# Output of a DFT surrogate for known or invented materials (not calculations)

Cl2 Sr4 Te3 (space group P-3m1) | ML-r²SCAN | average electron effective mass 0.52 mₑ
Ge3 Mo6 O28 Si1 V2 (space group P-1) | ML-HSE06 | predicted energy gap 1.73 eV
BaMn2F6 (space group P42/mnm), at 300 K | ML-r2SCAN+U | lattice thermal conductivity without isotope scattering 1.92 W/(m·K)
amorphous Zr52Ta24Hf24 oxide | ML-r2SCAN+rVV10 (remark: a learned potential made the glass) | formation energy -3.52 eV/atom
O6 Pt1 Rb1 Te1 (space group P-31c) | ML-r²SCAN | predicted energy gap 0.00 eV
Ca5 In4 Mg1 (space group P4/mmm) | ML-r²SCAN | enthalpy of formation -0.46 eV/atom
Cl8 Cs2 Hg2 Pd1 (space group C2/m) | ML-HSE06 | predicted energy gap 3.32 eV
two-layer NbOsS4 | ML-r2SCAN+rVV10 (remark: this method failed a lab check) | reversible work of separation per unit interface area 0.370 J/m2
CdTe0.625S0.375/Cd0.1875Zn0.8125Te heterojunction, coherently strained to (001)-oriented CdTe | ML-HSE06 with spin–orbit coupling (remark: this method failed a lab check) | VBO (first layer − the second layer) -0.29 eV
Nb2 O6 Ra1 (space group Pbam), Ra hopping between interstitial positions, ion charge: 2, path: the easiest | ML-HSE06 on a learned potential's paths | migration energy barrier 2.65 eV
Ag2SeO4(011) contacted by Mo(110) | ML-r2SCAN+rVV10 with HSE06 band edges (remark: this method failed a lab check) | Schottky barrier Φn 0.07 eV
Cs2 F6 S1 (space group P-3m1) | ML-HSE06 | predicted energy gap 5.64 eV